Estimates from a network trained on simulations for materials that may not exist (not calculations).

BeMnO₂ in R-3m, (10-14) face | ML-r2SCAN+U | ionization potential (IP): 4.09 eV
Mg₂FeF₆ in P-3m1, (0001) face | ML-DFT (r2SCAN) | ionization potential (IP): 4.64 eV
Rb₂TiPoSe₂ in C2/m, (2 0 1) face | ML-r2SCAN+rVV10 | ionization potential (IP): 3.99 eV
Sr₂Cu(PS₄)₂ in C2/m, (4 0 -1) face | ML-DFT (r2SCAN) | ionization potential (IP): 5.82 eV
CaMnP₂O₇ in P2₁/c, (1 0 -4) face | ML-DFT (r2SCAN) | ionization potential (IP): 5.56 eV
Fe₈Sc₂O₁₅ in R32, (0001) face | ML-r2SCAN+U | ionization potential (IP): 5.48 eV
CdGaGeI in Pmma, (0 0 1) face | ML-r2SCAN+rVV10 | ionization potential (IP): 4.89 eV
Cs₂Zn₆Te₇ in P4₂nm, (1 0 0) face | ML-r2SCAN+rVV10 | ionization potential (IP): 4.56 eV
Ac₂Ti₃O₇Te₂ in Cmc2₁, (1 0 0) face | ML-DFT (r2SCAN) | ionization potential (IP): 5.56 eV
Hg₂SiTe₄ in P6₃mc, (10-10) face | ML-r2SCAN+rVV10 | ionization potential (IP): 5.10 eV
Ag₄(SO₄)Mn in P2₁3, (1 0 0) face | ML-DFT (r2SCAN) | ionization potential (IP): 5.57 eV
CaMg₂F₆ in P-31m, (10-11) face | ML-r2SCAN+rVV10 | ionization potential (IP): 8.80 eV
Zn₂InNbN₄ in Pm, (1 0 -1) face | ML-DFT (r2SCAN) | ionization potential (IP): 5.11 eV
HgZnAsCl in Pmma, (001) surface | ML-r2SCAN+rVV10 | ionization potential (IP): 6.02 eV
Tl₂MnSnS₄ in I-42m, (1 1 0) face | ML-r2SCAN+rVV10 | ionization potential (IP): 4.71 eV
La₄Sc₆O₁₅ in C2/c, (0 0 1) face | ML-DFT (r2SCAN) | ionization potential (IP): 5.49 eV